Throughout this document, values are a machine-learned model's estimates of what the named functional would produce, not calculations or measurements. Some random noise has been added.

This section concerns interstitial Fe next to interstitial W in zinc-blende CdTe (F-43m), whose binding energy (positive if bound) for neutral pair from neutral constituents in ML-predicted HSE is 3.79 eV.
With exchange and correlation described by ML-predicted r²SCAN, the relaxed work of separation (cost per unit area of detaching the film, with the impurity on the more favourable face) for the Rh(001)-on-lithium niobate-structured LiNbO₃(112̄0) interface carrying 0.82 ML of B (remark: not checked against measurements) is 1.08 J/m^2.
For Pd on Ge's site next to Zr on Ge's site in zinc-blende SiGe (F-43m, an ordered alloy), the ML-predicted HSE complex binding energy (energy released on pairing) for neutral pair from neutral constituents is 1.0 eV.
Here the relaxed work of separation (cost per unit area of detaching the film, with the impurity on the more favourable face) for Ir(111) on HfO₂(110) (polar orthorhombic hafnia type) with F at 8.2 atoms per nm² between them (remark: not checked against measurements) is given by ML-predicted r²SCAN as 1.32 J/m^2.
The predicted binding energy (positive if they attract) (between neutral defects) for interstitial Hf next to interstitial Ta in cubic Y2O3 (Ia-3), using ML-predicted HSE, is 0.6 eV.
The ML-predicted HSE result for the interstitial-to-cluster binding energy of a cluster of one In substituted next to a vacancy in diamond-cubic germanium (Fd-3m) after capturing the H interstitial (remark: all defects neutral) is about 1.78 eV.
